Surrogate-model predictions for materials that may not exist

Within ML-r²SCAN with HSE06's shift, melt-quenched amorphous Bi–Ge–O (34.8 at.% Bi, 4.3 at.% Ge and 60.9 at.% O) (remark: a learned potential made the glass; this method failed a lab check) is found to have a predicted Tauc gap of 3.14 eV.
Within ML-r²SCAN with HSE06's shift, amorphous As25Ge33Hf42 (remark: a learned potential made the glass; this method failed a lab check) is found to have a predicted Tauc gap of 2.15 eV.